ML-r²SCAN with spin–orbit coupling gives trigonal Li2ThCl6 [P-31c] a CB spin splitting of 0 meV.
ML-r2SCAN meta-GGA predicts that orthorhombic TiIrGe [Pnma] has a reflectance (λ = 633 nm) of 54 %.
ML-r²SCAN+rVV10 predicts that tetragonal Os(NH3)4(NPt)Br3 [I4mm] has a predicted change in band gap per unit volumetric strain of 0.9 eV.
ML-r2SCAN meta-GGA predicts that orthorhombic Ca6CuAu [Amm2] has a bulk/shear modulus ratio of 2.3.